Neural-network predictions for known or invented materials (not simulated directly)

Sr3FeNbO7 in #107 by ML-r2SCAN+U → K_0 134 GPa